Surrogate-model predictions

crystal  theory  remark  result
monoclinic Cu2SiS3(010)/1:2 ordered perovskite Ba3MgNb2O9(11-20)  ML-estimated r²SCAN+rVV10  -  work of interfacial separation 1.09 J m⁻²
orthorhombic Ni2Si(001)/orthorhombic FeAl6(001)  ML-estimated r²SCAN+rVV10  -  work of interfacial separation 3.63 J m⁻²
hexagonal Zn(0001)/hexagonal close-packed Os(10-10)  ML-estimated r²SCAN+rVV10  -  work of interfacial separation 3.77 J m⁻²
Pm-3m KNiF3(100) on Pm-3m KMgF3(100)  ML-estimated r²SCAN+rVV10  -  work of interfacial separation 1.4 J m⁻²
tetragonal Ta2Ni(101)/hexagonal WC(11-20)  ML-estimated r²SCAN+rVV10  -  work of interfacial separation 5.3 J m⁻²
I4/m Ga2Te5(101) on I4/mmm K2MgH4(001)  ML-estimated r²SCAN+rVV10  -  work of interfacial separation 0.32 J m⁻²
body-centered cubic V(110)/hexagonal BaAgSb(10-10)  ML-estimated r²SCAN+rVV10  this method failed a lab check: work of separation  work of interfacial separation 1.59 J m⁻²
P-4m2 Si3Ge(112) [diamond structure (110)] on P-4m2 AlGaAs2(100) [zincblende (110)]  ML-estimated r²SCAN+rVV10  -  work of interfacial separation 2.39 J m⁻²
CsCl-type YbPd(111)/trigonal TiSe2(0001)  ML-estimated r²SCAN+rVV10  -  work of interfacial separation 1.62 J m⁻²
cubic FeCo(110)/cubic CoSi2(111)  ML-estimated r²SCAN+rVV10  -  work of interfacial separation 3.96 J m⁻²
hexagonal LaSeF(10-10)/orthorhombic Sb2S3(100)  ML-estimated r²SCAN+rVV10  -  work of interfacial separation 0.2 J m⁻²
Ce(001) on C54-structured TiSi2(010)  ML-estimated r²SCAN+rVV10  this method has passed no lab check, and failed one on pairs that react  work of separation (WoS) 2.82 J m⁻²